Surrogate-model predictions

sapphire (Al2O3), nearest-neighbour pair of substitutional Zr on the Al site and the Nb_Al substitutional defect
functional: ML-predicted HSE06
remark: shallow levels aren't counted
+1/0 ionization level above the VBM: 5.64 eV